Predictions of a model fitted to DFT for materials that may not exist (not first-principles results).

## Im-3m Li(110) on Pnma CaTiO3(001)
ML-r²SCAN+rVV10 results
remark: this method failed a lab check
work of separation W_sep: 1.6 J/m^2

## triclinic Zr3TiSn4O12 in P1, Y_Zr
ML-r²SCAN with HSE06 band edges results
remark: further charges may be stable
acceptor level (−1/0) above Ev: 0.5 eV

## MoSi-terminated Mo5Si3(110) with a Fe(110) overlayer
ML-r²SCAN+rVV10 results
remark: this method failed a lab check
work of separation W_sep: 4.5 J/m^2

## PtSb(10-10) [P6_3/mmc] grown on ScSi(111) [Cmcm], fit 2
ML-r²SCAN+rVV10 results
remark: this method failed a lab check
work of separation W_sep: 1.6 J/m^2

## amorphous Co–Fe–Nb–Hf (57 at.% Co, 18 at.% Fe, 13 at.% Nb and 12 at.% Hf)
ML-DFT (r2SCAN) results
remark: a learned potential made the glass; the modulus is about 15% above a fully relaxed glass's
E-modulus: 145 GPa

## triclinic C16H14B2O3S in P-1
ML-r²SCAN+rVV10 results
estimated bandgap energy: 3.0 eV

## hexagonal SrNi2Al9 in P6/mmm, V_Ni^×, Ni-rich
ML-DFT (r2SCAN) results
defect formation energy: 2.2 eV

## DyTm3Si2Pt12 in P-1
ML-DFT (r2SCAN) results
bulk modulus: 180 GPa

## triclinic Rb3TiOF5 in P1
ML-DFT (r2SCAN) results
CBM effective mass: 34 mₑ

## ZrC(100)–1L-Bi2Te3 interface
ML-r²SCAN+rVV10 results
work of adhesion W_adh for rigid separation: 0.5 J/m^2

## ZnO(0001) with a La overlayer
ML-r²SCAN with HSE06 band edges results
remark: this method failed a lab check
φBn: -0.1 eV

## BiTh2Te3 in P-4m2
ML-r²SCAN+rVV10 results
formation energy from the elements: -1.2 eV per atom